Approximate values: calculated results with some random noise added.

For migration of the Ag_Ti–v_Ti pair in hexagonal Ti (titanium) (P6_3/mmc, hcp), the binding energy of the solute-vacancy pair (positive when bound) expected from approximate r2SCAN is 0.14 eV.
The approximate r2SCAN value of the binding energy of the solute-vacancy pair (positive when bound) for Ta migration by the vacancy mechanism in Ti (P63/mmc, hcp, on Ti's site, paired with a vacancy of Ti) is 0.12 eV.
For migration of the Ge_Ir–v_Ir pair in cubic Ir (iridium) (Fm-3m, fcc), the binding energy of the solute-vacancy pair (positive when bound) at the approximate r2SCAN level of theory is 0.30 eV.
For the binding energy of the solute-vacancy pair (positive when bound) for Sn migration by the vacancy mechanism in Nb (Im-3m, bcc, on Nb's site, paired with a vacancy of Nb), the approximate r2SCAN value is about 0.4 eV.
For migration of the Zn_Ir–v_Ir pair in cubic Ir (iridium) (Fm-3m, fcc), the approximate r2SCAN binding energy of the solute-vacancy pair (positive when bound) is -0.08 eV.
For migration of the Mn_Ir–v_Ir pair in cubic Ir (iridium) (Fm-3m, fcc), the approximate r2SCAN binding energy of the solute-vacancy pair (positive when bound) is -0.1 eV.
Here the binding energy of the solute-vacancy pair (positive when bound) for migration of the Ta_Rh–v_Rh pair in cubic Rh (rhodium) (Fm-3m, fcc) is given by approximate r2SCAN as about -0.10 eV.
Next is migration of the Mg_Au–v_Au pair in cubic Au (gold) (Fm-3m, fcc), where approximate r2SCAN puts the binding energy of the solute-vacancy pair (positive when bound) at 0.1 eV.
Evaluating the binding energy of the solute-vacancy pair (positive when bound) for Ru migration by the vacancy mechanism in Rh (Fm-3m, fcc, on Rh's site, paired with a vacancy of Rh) with approximate r2SCAN gives 0.01 eV.
The approximate r2SCAN functional places the binding energy of the solute-vacancy pair (positive when bound) for Si migration by the vacancy mechanism in Ti (P63/mmc, hcp, on Ti's site, paired with a vacancy of Ti) at 0.03 eV.
For a system consisting of migration of the Sn_Mo–v_Mo pair in cubic Mo (molybdenum) (Im-3m, bcc), the approximate r2SCAN binding energy of the solute-vacancy pair (positive when bound) is 0.69 eV.
Note on migration of the Zn_Ta–v_Ta pair in cubic Ta (tantalum) (Im-3m, bcc): binding energy of the solute-vacancy pair (positive when bound) with approximate r2SCAN is about 0.32 eV.
Modelling migration of the Mo_Pt–v_Pt pair in cubic Pt (platinum) (Fm-3m, fcc) with approximate r2SCAN, one finds that the binding energy of the solute-vacancy pair (positive when bound) is 0.1 eV.
Next is migration of the Pd_Ru–v_Ru pair in hexagonal Ru (ruthenium) (P6_3/mmc, hcp), where approximate r2SCAN puts the binding energy of the solute-vacancy pair (positive when bound) at about 0.34 eV.
Method: approximate r2SCAN; property: binding energy of the solute-vacancy pair (positive when bound); structure: migration of the In_Mo–v_Mo pair in cubic Mo (molybdenum) (Im-3m, bcc); value: 0.7 eV.
